MgHg4O5 (Imm2) by ML-r2SCAN meta-GGA => shear modulus μ 13.7 GPa